Estimates, from a fitted model

# ML-estimated average atomic volume [Å³ per atom]; ML-estimated linear thermal expansivity [×10⁻⁶ K⁻¹]
PH₇C₄S₂O₂, 11.72, 26.7
NaBNO₅, 11.50, 29.9
INa₂, 33.9, 46.9
SmSiSe2N, 21.6, 10.4
Ba₁.₈₅Sr₀.₁₅HoSbO₆, 14.90, 8.0
P-1 MnTa3H12CGa3O6, 10.88, 15.0
O₈PSr₄V, 14.10, 12.0
AlH₃NF₃, 8.27, 21.0
Zr3H6P6ON7Cl9, 18.93, 22.1
FeAl3, 14.74, 12.4
Au₂Cl₁₇CuZr₆, 24.7, 20.6
Ge₃Br₈, 33.1, 33.3
Eu₂Ge₂O₇, 13.47, 5.8
As₂CS₂N₂F₂, 18.14, 28.1
Li₂Mn₃P₄H₄O₁₂, 11.38, 15.2
LaH₅Se₂O₈, 11.93, 21.3
Pr₃ZrS₂N₃, 19.00, 9.2
Ge₃Sn, 25.2, 6.5
Ag₀.₀₈TaCu₀.₉₂S₃, 19.71, 9.6
Te₀.₈₆Se₀.₁₄Hg, 32.6, 6.1
Tl₄Cu₂O₉, 12.99, 10.6
Zn₂Ca₂H₂Se₂O₁₁, 11.80, 13.1
P₅Au, 19.42, 9.3
Ho₂CuSi₄S₁₂, 21.3, 10.0
GdNi₃B₂, 11.63, 10.2
NaZn₄As₃O₁₂, 12.72, 10.2
Ho3TlCo, 24.6, 12.1
Na₂FeTe₄O₁₀I (I4/m, tetragonal), 16.42, 18.7
KLi₄SI₃O₁₃, 14.24, 31.0
LiAsPO₅, 11.46, 13.1
Li₄Ca, 26.3, 39.8
P21/c BaV2P2Se10, 26.2, 17.5